# ML estimates (not first-principles results)

We ran ML-r2SCAN+rVV10 with HSE06 band edges on 1L ZrSe3 on a Mg(0001) electrode (remark: this method failed a lab check) and found that its Schottky barrier height for electrons is 0.15 eV.

When monolayer WSi2N4 on Ga(010) is calculated with ML-r2SCAN+rVV10 with HSE06 band edges (remark: this method failed a lab check), the Schottky barrier height for electrons is 1.43 eV.

We ran ML-r2SCAN+rVV10 with HSE06 band edges on 1L HfS2 on a RuAl(110) electrode (remark: this method failed a lab check) and found that its Schottky barrier height for electrons is 0.46 eV.

We ran ML-r2SCAN+rVV10 with HSE06 band edges on 1L ZrSe2 on a CoSi2(111) electrode (remark: this method failed a lab check) and found that its Schottky barrier height for electrons is 0.30 eV.

When 1L ZrSe3 on a PtTe electrode is calculated with ML-r2SCAN+rVV10 with HSE06 band edges (remark: this method failed a lab check), the Schottky barrier height for electrons is 0.42 eV.

When 1L Bi2Te3 on a Rh(111) electrode is calculated with ML-r2SCAN+rVV10 with HSE06 band edges (remark: this method failed a lab check), the Schottky barrier height for electrons is -0.59 eV.

We ran ML-r2SCAN+rVV10 with HSE06 band edges on 1L SnSe2 on a Pd(111) electrode (remark: this method failed a lab check) and found that its Schottky barrier height for electrons is 0.15 eV.

When monolayer WSSe (S side down) on Ti2CCl2 is calculated with ML-r2SCAN+rVV10 with HSE06 band edges (remark: this method failed a lab check), the Schottky barrier height for electrons is 0.72 eV.